ML estimates for known or invented materials (not calculations)

When rhombohedral MoS2(0001) covered by WB2(0001) is calculated with ML-r2SCAN+rVV10 (remark: this method failed a lab check), the W_sep is 2.2 J/m2.
When Ti2CuSi2B4(11-20) (P6/mmm, No. 191) is calculated with an ML model of the study of adsorption in HSE06 (starting from r2SCAN's structures), the HSE06 adsorption energy of H is -0.8 eV.